Output of a DFT surrogate for possibly hypothetical materials (not simulated directly):

Within ML-r2SCAN+rVV10, the (001) surface of ZnHPTeO₆ (P2₁, No. 4) is found to have a VBM depth below vacuum of 6.7 eV.
The (201̄) surface of InK₃Sb₂Te₂Se₄ (C2/m, No. 12) was studied in ML-r2SCAN, where its VBM depth below vacuum equals 4.4 eV.
Within ML-r2SCAN+rVV10, the (110) surface of ZnMg₂S₃ (Cc, No. 9) is found to have a VBM depth below vacuum of 6.7 eV.
The (100) surface of Th₂Zn₆Lu₂O₆Se₇ (P4̄m2, No. 115) was studied in ML-r2SCAN, where its VBM depth below vacuum equals 5.1 eV.
The (110) surface of In₂₆WLiP₂₆ (F4̄3m, No. 216) was studied in ML-r2SCAN+rVV10, where its VBM depth below vacuum equals 5.1 eV.
Within ML-r2SCAN, the (20-21) surface of Mg2Ga2S5 (P-3m1) is found to have a VBM depth below vacuum of 5.9 eV.
Within ML-r2SCAN, the (111) surface of ordered Al₀.₃In₀.₄Ga₀.₃As (P1, No. 1) is found to have a VBM depth below vacuum of 5.2 eV.
The (010) surface of ordered Mg₀.₇₅Cd₀.₂₅Se (Pmn2₁, No. 31) was studied in ML-r2SCAN+rVV10, where its VBM depth below vacuum equals 6.5 eV.
Within ML-r2SCAN, the (100) surface of SrSeO₃ (P2₁/c, No. 14) is found to have a VBM depth below vacuum of 6.0 eV.
Within ML-r2SCAN+rVV10, the (112̄0) surface of SnScLaTe₄ (R3, No. 146) is found to have a VBM depth below vacuum of 5.0 eV.
The (011̄5) surface of ordered Ba₀.₅Sr₃.₅Al₆O₁₂Te (R3m, No. 160) was studied in ML-r2SCAN, where its VBM depth below vacuum equals 3.8 eV.
The (010) surface of Zr₃YKSi₆CN₁₂ (F222, No. 22) was studied in ML-r2SCAN, where its VBM depth below vacuum equals 3.7 eV.
The (110) surface of TeP₂N₄ (Pna2₁, No. 33) was studied in ML-r2SCAN+rVV10, where its VBM depth below vacuum equals 5.8 eV.
Within ML-r2SCAN+rVV10, the (112) surface of Sr₃RaCl₈ (I4/mmm, No. 139) is found to have a VBM depth below vacuum of 7.2 eV.
The (0001) surface of Dy₂Al₈O₁₅ (R32, No. 155) was studied in ML-r2SCAN+U (remark: 4f levels left out), where its VBM depth below vacuum equals 5.9 eV.
Within ML-r2SCAN, the (001) surface of αII-VO₅P is found to have a VBM depth below vacuum of 8.5 eV.